Estimates from a network trained on simulations for real and hypothetical materials:

intermetallic CaThAu₄ (F-43m, No. 216) / ML-r²SCAN / predicted band gap: 0.00 eV
Ag3NaRu4O12 (P1) / ML-r²SCAN / predicted band gap: 0.16 eV
Ca3Er2Cu2Ni4Ge6 (P1) / ML-r²SCAN (remark: 4f levels left out) / predicted band gap: 0.00 eV
Cs₂K₅O₂Cl₃ (I4/mmm, No. 139) / ML-r²SCAN / predicted band gap: 1.44 eV